Estimates, from a fitted model

# ML-estimated forbidden gap [eV]
Ba2NdO6Ta: 4.36
Na3Si(NO3)F6: 5.02
CeV2YbO8: 3.04
Y0.3Pr0.7O1.4H0.2: 4.10
Ag0.82Al1.18S1.9: 3.07
Li5AgGe2S7: 3.02
Cs0.99BaRb0.01F3: 9.81
Tl2Cu2Ge0.5Sn0.5S4: 1.50